Estimated by a model fitted to DFT

estimated HSE06 hybrid DFT gives the (Cᵢ–Fe_Al) defect complex in α-Al₂O₃ (remark: shallow levels aren't counted) a (+4/+3) thermodynamic transition level above the valence band edge of 1.44 eV.